Surrogate-model predictions

ML-predicted r2SCAN+rVV10 run on rhombohedral NaHoS2 (10-14)/hexagonal BaAgP (10-10) finished: interfacial work of separation = 0.57 J m⁻²